These calculated values have been blurred a little, so none is exact.

Approximate HSE E_bind (neutral defects, isolated defects minus complex) for B on Si's site next to interstitial F in zinc-blende SiGe (F-43m, an ordered alloy) (remark: B_Si–F_i(0) can rearrange into a lower defect; B_Si–F_i can rearrange into a lower defect; B_Si(-1) can rearrange into a lower defect; F_i can rearrange into a lower defect): about 1.4 eV.
With approximate HSE, the E_bind (neutral defects, isolated defects minus complex) for the Li-Sc pair (Li_i–Sc_Ga) in hexagonal gallium nitride is 0.1 eV.
At the approximate HSE level, the E_bind (neutral defects, isolated defects minus complex) for the Mn-Au pair (Mn_i–Au_Si) in c-silicon is about 2.1 eV.
For a system consisting of the Si-Ga pair (SiIn–GaIn) in bixbyite indium oxide (No. 206), the approximate HSE E_bind (neutral defects, isolated defects minus complex) is 0.15 eV.
If approximate HSE is used for the Hf-B pair (HfAl–BAl) in wurtzite aluminum nitride, the resulting E_bind (neutral defects, isolated defects minus complex) is about 0.40 eV.
In approximate HSE, the E_bind (neutral defects, isolated defects minus complex) associated with the N-C pair (NO–CO) in ordered Hf0.5Zr0.5O2 (No. 7, alloy with ordered site occupancy) (remark: a level of C_O–N_O may be missing) is about 2.72 eV.
Applied to Ag on Zn's site next to S on O's site in wurtzite ZnO (P63mc), approximate HSE gives the E_bind (neutral defects, isolated defects minus complex) as 0.26 eV.
The E_bind (neutral defects, isolated defects minus complex) that approximate HSE assigns to the O-O pair (O_i–O_N) in β-silicon nitride (No. 176) (remark: the host may rearrange around O_N(0)) is about 3.65 eV.
Note that the approximate HSE E_bind (neutral defects, isolated defects minus complex) for the Mg-Li pair (MgGa–LiGa) in wurtzite gallium nitride (No. 186) (remark: the host may rearrange around Li_Ga–Mg_Ga(0)) is 0.31 eV.
According to approximate HSE, the E_bind (neutral defects, isolated defects minus complex) for the vacancy-Ti pair (VZr–TiZr) in monoclinic zirconia (No. 14) (remark: the host may rearrange around Ti_Zr–v_Zr(0); Ti_Zr–v_Zr can rearrange into a lower defect; the host may rearrange around v_Zr(0); v_Zr can rearrange into a lower defect) equals 0.69 eV.
Approximate HSE predicts the E_bind (neutral defects, isolated defects minus complex) for the vacancy-Na pair (VCd–NaCd) in zinc-blende cadmium telluride to be about 1.1 eV.
The E_bind (neutral defects, isolated defects minus complex) for Ca on Hf's site next to N on O's site in monoclinic HfO2 (P21/c) (remark: the host may rearrange around Ca_Hf(0)), according to approximate HSE, is about 2.25 eV.
Checked the approximate HSE E_bind (neutral defects, isolated defects minus complex) for the Si-Hf pair (SiAl–HfAl) in w-aluminum nitride and got about 1.3 eV.
The short answer is that the approximate HSE E_bind (neutral defects, isolated defects minus complex) for Hf on Si's site next to P on Si's site in β-Si3N4 (P63/m) is about 0.91 eV.
Question: For the Mg-B pair (MgAl–BAl) in 2H-aluminum nitride, what is the E_bind (neutral defects, isolated defects minus complex) in approximate HSE? Answer: 1.0 eV.
With approximate HSE, the E_bind (neutral defects, isolated defects minus complex) for the Sn-S pair (SnGe–SGe) in alpha-germanium is about 0.18 eV.
Within the approximate HSE approximation, the E_bind (neutral defects, isolated defects minus complex) for the Be-Li pair (Be_i–Li_Ga) in alpha-gallium nitride (remark: Li_Ga–Be_i(0) can rearrange into a lower defect; Li_Ga–Be_i(0) is lower with its parts further apart; Li_Ga–Be_i can rearrange into a lower defect) takes the value 8.15 eV.
For the H-H pair (H_i–H_i) in zinc-blende cadmium telluride, we find the approximate HSE E_bind (neutral defects, isolated defects minus complex) to be about 2.5 eV.
